Surrogate-model predictions for known or invented materials

With ML-DFT (r2SCAN), we obtain for CrNaRb2H6 (space group Fm-3m) an average electron effective mass of 0.9 m₀.